Calculated results with some random noise added

compound	space group	case	method	remark	result
bixbyite In2O3	-	Au in interstitial configuration, q = +1	approximate r2SCAN	-	hopping barrier for long-range diffusion (in all three dimensions) 1.08 eV
Si	Fd-3m	N migration by the interstitial mechanism, diamond-cubic, charge +1	approximate HSE06	The lowest form's or the saddle's largest moves, in the smaller cell and then in HSE06, add up to over 0.8 Å, so HSE06's value is less sure	long-range migration barrier (along [0 1 1]) 1.5 eV
WSe2	P63/mmc	interstitial Be atoms, q = +2, bulk 2H	approximate HSE06	-	hopping barrier for long-range diffusion (within the (0 0 1) plane) 0.41 eV
Ir	Fm-3m	vacancy-mediated Si_Ir (V_Ir partner), fcc	approximate r2SCAN	-	migration barrier (in all three dimensions) 1.54 eV
Al2O3	C2/m	migration of interstitial Cr, θ-phase, charge 0, unpaired electrons: 4	approximate HSE06	-	activation energy for migration (along [0 1 0]) 0.06 eV
SiC	F-43m	mobile interstitial Al carrying total charge +3, 3C	approximate HSE06	-	migration barrier (in all three dimensions) 3.25 eV
zinc-blende GaAs	-	mobile interstitial Mn in the +1 charge state, unpaired electrons: 4	approximate HSE06	-	migration barrier (in all three dimensions) 0.02 eV
CdTe	-	interstitial Pd atom in the 0 charge state, zinc-blende	approximate r2SCAN	-	long-range migration barrier (in all three dimensions) 0.48 eV
BeO	P63mc	B migration by the interstitial mechanism, wurtzite, charge +3	approximate r2SCAN	r2SCAN's barrier changed by +0.32 eV from the smaller supercell to the larger, so it may not be converged in the cell's size	kinetic barrier to long-range diffusion (in all three dimensions) 1.67 eV
AlN	-	interstitially diffusing P with charge -1, wurtzite	approximate HSE06	-	rate-limiting migration barrier (in all three dimensions) 1.85 eV
TiO2	-	Ta interstitial carrying total charge +5, anatase	approximate HSE06	In r2SCAN a form with the displaced host atom further from the guest, or the host further rearranged, lies up to 0.3 eV below the lowest compact form	kinetic barrier to long-range diffusion (in all three dimensions) 2.15 eV
rock-salt ZrN	-	Cu on Zr moving with a neighbouring V_Zr	approximate r2SCAN	-	hopping barrier for long-range diffusion (in all three dimensions) 2.92 eV
elemental ruthenium (Ru)	P6_3/mmc, #194	vacancy-mediated vanadium diffusion on the Ru sublattice, hcp	approximate DFT-r2SCAN	-	energy barrier for three-dimensional migration 2.13 eV
Ga2O3	-	Ge_Ga-V_Ga pair in charge state -2, β-phase	approximate r2SCAN	-	long-range migration barrier (along [0 1 0]) 3.24 eV
TiC	Fm-3m	platinum hopping via vacancies, rock-salt, on Ti's site, paired with a vacancy of Ti	approximate r2SCAN	The search reached its limit of time before it had tried every likely hop, so a lower path is likelier than usual; In r2SCAN the search met a form with two or more host atoms on other elements' sites, 3.2 eV under the path's top; The C atoms round a vacancy of Ti can bond to each other in many ways, of which a search meets only some	hopping barrier for long-range diffusion (in all three dimensions) 5.21 eV
SrTiO3	I4/mcm	vacancy-mediated F_O (V_O partner) in the +3 charge state, tetragonal	approximate HSE06	The guest and the vacancy have formal charges of one sign, so they may repel, and be kept together only by the definition	migration barrier (in all three dimensions) 0.21 eV
orthorhombic Si2N2O	-	mobile interstitial C in charge state 0	approximate r2SCAN	At the highest saddle the closed shell isn't the lowest electronic state	migration barrier (in all three dimensions) 3.95 eV
BN	F-43m	diffusing H interstitials carrying total charge -1, zinc-blende	approximate r2SCAN	-	migration barrier (in all three dimensions) 1.31 eV
GeO2	-	mobile interstitial Zn [+2], α-quartz	approximate r2SCAN	-	long-range migration barrier (along [0 0 1]) 0.05 eV
La2O3	P-3m1	+2 state of interstitial Ru atoms, hexagonal	approximate r2SCAN	If the spin changes on the way, to 2 unpaired electrons, the barrier in r2SCAN could be as low as 2.71 eV; If the spin changes on the way, to 2 unpaired electrons, the barrier in HSE06 could be as low as 2.69 eV	diffusion barrier (within the (0 0 1) plane) 3.45 eV